Estimates, from a fitted model

# ML-estimated transverse velocity [km/s]; ML-estimated Debye temperature [kelvin]; ML-estimated hardness [GPa]; ML-estimated coefficient of linear thermal expansion [10⁻⁶/K]; ML-estimated thermal conductivity [W/(m K)]
Zr₀.₉₈Te₀.₀₂Br₂.₈₇ is 1.54 150 1.41 27.6 1.2
K₀.₀₈Ba₀.₉₂Fe₂As₂ is 2.45 287 3.55 14.7 2.5
Sr₃N₂ is 2.55 292 3.45 15.6 2.4
GeSe₃Sn is 1.67 179 1.14 13.2 1.2
Cu0.5Ag0.5InTe2 is 1.68 175 1.56 8.1 1.9
Cu0.97Co0.03MnSb is 2.21 264 3.15 14.3 3.2
Ru₂MnSn₀.₈₇Sb₀.₁₃ is 3.10 365 7.3 9.5 15
Ru₃Ge₀.₉₅Sb₀.₀₅ is 3.00 388 7.4 9.3 13